crystal, functional, result
tetragonal InGaSb2(100) [zincblende (110)] deposited on tetragonal HfO2(001), ML-r²SCAN+rVV10 with HSE06 band edges, E_v(InGaSb2) - E_v(HfO2) 4.37 eV
cubic NbRuSb(100) deposited on PbFCl-type LaSF(001), ML-r²SCAN+rVV10 with HSE06 band edges, E_v(NbRuSb) - E_v(LaSF) 1.94 eV
orthorhombic SiS2(010) deposited on cubic Ar(110), ML-r²SCAN+rVV10 with HSE06 band edges, E_v(SiS2) - E_v(Ar) 4.23 eV
tetragonal SnO(001) deposited on orthorhombic CaB2O4(001), ML-r²SCAN+rVV10 with HSE06 band edges, E_v(SnO) - E_v(CaB2O4) 3.26 eV
cubic CdS(110) deposited on tetragonal CuAlS2(110), ML-r²SCAN+rVV10 with HSE06 band edges, E_v(CdS) - E_v(CuAlS2) -0.74 eV
tetragonal PbTiO3(100) deposited on hexagonal Al5C3N(0001), ML-r²SCAN+rVV10 with HSE06 band edges, E_v(PbTiO3) - E_v(Al5C3N) -1.47 eV
orthorhombic RuP2(010) deposited on orthorhombic FeP2(010), ML-r²SCAN+rVV10 with HSE06 band edges, E_v(RuP2) - E_v(FeP2) 0.13 eV
P21/m TiS3(001) on P42/mnm SnO2(100), ML-r²SCAN+rVV10 with HSE06 band edges, E_v(TiS3) - E_v(SnO2) 2.90 eV